Machine-learning estimates, not calculations

ML-predicted HSE06 predicts that a hafnium divacancy in hafnium zirconate (HfZrO₄) [Pc, #7] (chemically ordered alloy) (remark: shallow levels aren't counted) has a transition level above valence band (-6/-8) of 2.57 eV. ML-predicted HSE06 predicts that the complex formed by an O vacancy defect and a Nb-on-Ga substitution in beta-gallium sesquioxide has a binding energy (positive if they attract) (between neutral defects) of 0.18 eV. ML-predicted HSE06 predicts that the complex formed by a native Hf interstitial and an Al-on-Hf substitution in monoclinic hafnium(IV) oxide has a binding energy (positive if they attract) (Al_Hf(-1) + Hf_i(+2) → Al_Hf–Hf_i(+1)) of 1.73 eV. estimated HSE06 predicts that the complex formed by a Se-on-N substitution and a S-on-N substitution in aluminium nitride (AlN) has a binding energy (positive if they attract) (Fermi level at mid-gap) of -0.5 eV. ML-predicted HSE06 predicts that the complex formed by an interstitial H atom and a Se-on-O substitution in monoclinic zirconium(IV) oxide [P2₁/c, #14] (remark: shallow levels aren't counted) has a transition level above valence band (+1/-1) of 4 eV. surrogate HSE06 predicts that the complex formed by an interstitial Na atom and a W-on-Be substitution in wurtzite beryllium monoxide has a binding energy (positive if they attract) (between neutral defects) of 2.45 eV. ML-HSE06 predicts that the complex formed by a Nb-on-Ga substitution and a Ge-on-Ga substitution in gallium monophosphide (GaP) has a binding energy (positive if they attract) (Ge_Ga(+1) + Nb_Ga(+1) → Ge_Ga–Nb_Ga(+2)) of -0.26 eV. ML-predicted HSE06 predicts that the complex formed by an interstitial H atom and a F-on-P substitution in indium monophosphide (InP) has a binding energy (positive if they attract) (F_P(+2) + H_i(+1) → F_P–H_i(+3)) of 0.13 eV. estimated HSE06 gives the complex formed by a La-on-Mg substitution and a Ga-on-Mg substitution in magnesium monoxide (MgO) a binding energy (positive if they attract) (between neutral defects) of 1.82 eV. ML-HSE06 gives K on In's site next to S on O's site in bixbyite In2O3 [Ia-3] a binding energy (positive if they attract) (between neutral defects) of 3.37 eV. ML-estimated HSE06 gives Vac_B-mediated K_B diffusion in boron nitride (BN) [F4̄3m, #216] (zinc-blende, q = -5) a migration barrier of 3.48 eV. ML-r2SCAN predicts that Vac_Ti-mediated Ca_Ti diffusion in titanium(IV) oxide (TiO₂) [I4₁/amd, #141] (anatase, q = -6) has a migration barrier of 2.29 eV.